Task: estimate the ML-r2SCAN result for PdRhTe2 in Pmmn, No. 59.
Answer: B0 96 GPa

Q: What does ML-RPBE give for V2Zr3In(001) in P4/mmm, No. 123?
A: The ΔE_O (RPBE) is -2.76 eV.

Task: estimate the ML-RPBE result for LiSrGa4(10-10) in P-6m2, No. 187.
Answer: ΔE_C (RPBE) 3.32 eV

Task: estimate the ML-r2SCAN result for the (Ca_Si + Si_Ca) defect complex in Ba4Ca2Si3O12 in P1, No. 1 (charge: 0).
Answer: swap energy ΔE_swap for two nearby atoms 4.22 eV